- crystalline MoOs on amorphous HfO2 with 2 O/nm² between them: ML-r2SCAN (remark: a learned potential made the glass; this method failed a lab check) effective gate work function φm,eff 4.45 eV
- Co3Ir on HfO2, with 2 interfacial O atoms per nm²: ML-r2SCAN (remark: a learned potential made the glass; this method failed a lab check) effective gate work function φm,eff 4.76 eV
- Ti3Co on HfO2, with 7 interfacial O atoms per nm²: ML-r2SCAN (remark: a learned potential made the glass; this method failed a lab check) effective gate work function φm,eff 3.60 eV
- largely disordered Al3Hf on HfSiO4, with 4.5 interfacial O atoms per nm²: ML-r2SCAN (remark: a learned potential made the glass; this method failed a lab check) effective gate work function φm,eff 3.77 eV
- NiFe on amorphous Al2O3: ML-r2SCAN (remark: a learned potential made the glass; this method failed a lab check) effective gate work function φm,eff 4.40 eV
- crystalline Re3WC4 on amorphous ZrO2 with 7 O/nm² between them: ML-r2SCAN (remark: a learned potential made the glass; this method failed a lab check) effective gate work function φm,eff 4.48 eV
- RuSn on HfSiO4: ML-r2SCAN (remark: a learned potential made the glass; this method failed a lab check) effective gate work function φm,eff 4.61 eV
- WCr on Al2O3: ML-r2SCAN (remark: a learned potential made the glass; this method failed a lab check) effective gate work function φm,eff 4.06 eV
- PdRu on amorphous HfO2 with 4.5 O/nm² between them: ML-r2SCAN (remark: a learned potential made the glass; this method failed a lab check) effective gate work function φm,eff 5.41 eV
- crystalline Mo3Mg on ZrO2: ML-r2SCAN (remark: a learned potential made the glass; this method failed a lab check) effective gate work function φm,eff 3.75 eV
- Ta3Ni on HfO2: ML-r2SCAN (remark: a learned potential made the glass; this method failed a lab check) effective gate work function φm,eff 3.78 eV
- W3N on amorphous HfO2 with 2 O/nm² between them: ML-r2SCAN (remark: a learned potential made the glass; this method failed a lab check) effective gate work function φm,eff 4.21 eV
- Ba3Pt on HfO2: ML-r2SCAN (remark: a learned potential made the glass; this method failed a lab check) effective gate work function φm,eff 3.24 eV
- La3W on ZrO2: ML-r2SCAN (remark: a learned potential made the glass; this method failed a lab check) effective gate work function φm,eff 3.57 eV
- FePt on SiO2: ML-r2SCAN (remark: a learned potential made the glass; this method failed a lab check) effective gate work function φm,eff 4.73 eV
- Zr3In on HfO2: ML-r2SCAN (remark: a learned potential made the glass; this method failed a lab check) effective gate work function φm,eff 3.52 eV